# Predictions of a model fitted to DFT for known or invented materials (not calculations)

formula & functional & remark & E$_{form}$ [eV per atom] \\
\hline
amorphous tin scandium oxide (Sn$_{0.76}$Sc$_{0.24}$O$_{1.88}$) & ML-r2SCAN+rVV10 & a learned potential made the glass & -2.18 \\
amorphous Fe90Hf6C4 & ML-DFT (r2SCAN) & a learned potential made the glass & 0.12 \\
a-Cu-H (46 at.% H, balance Cu, 1.914 g/cc) & ML-r2SCAN+rVV10 & a learned potential made the glass & 0.20 \\
a-Te-Si (6 at.% Si, balance Te) & ML-r2SCAN+rVV10 & a learned potential made the glass & 0.12 \\
amorphous Nb53Si25Co22 oxide & ML-r2SCAN+rVV10 & a learned potential made the glass & -2.73 \\
amorphous boron titanium silicon oxide (Ti/(B+Ti+Si) = 0.3, Si/(B+Ti+Si) = 0.18) & ML-r2SCAN+rVV10 & a learned potential made the glass & -2.82 \\
a-Al-B-Mo (36 at.% B and 23 at.% Mo, balance Al) & ML-DFT (r2SCAN) & a learned potential made the glass & -0.06 \\
a-Ti-Si-H (29 at.% Si and 25 at.% H, balance Ti, 2.031 g/cc) & ML-r2SCAN+rVV10 & a learned potential made the glass & -0.38 \\
a-Fe-B-W (41 at.% B and 14 at.% W, balance Fe) & ML-DFT (r2SCAN) & a learned potential made the glass & 0.01 \\
amorphous scandium yttrium zirconium oxide (Y/(Sc+Y+Zr) = 0.34, Zr/(Sc+Y+Zr) = 0.12) & ML-r2SCAN+rVV10 & a learned potential made the glass & -3.77 \\
a-ZrBAlON (29.6 at.% Zr, 5.5 at.% B, 4.3 at.% Al, 33.3 at.% O and 27.2 at.% N) & ML-r2SCAN+rVV10 & a learned potential made the glass & -2.55 \\
a-Fe-Co-B-Nb (28 at.% Co, 19 at.% B and 12 at.% Nb, balance Fe) & ML-DFT (r2SCAN) & a learned potential made the glass & 0.00 \\